A fitted model's guesses for known or invented materials (not calculations).

With ML-r2SCAN+rVV10 and HSE06, we obtain for NiTe$_{4}$H$_{8}$C$_{4}$Cl$_{2}$ (space group No. 4) a reflectance in the transparent region below the gap of 0.139.

With ML-r2SCAN, we obtain for Cu$_{2}$MnF$_{6}$ (space group No. 12) an average LO phonon energy of 44.4 meV.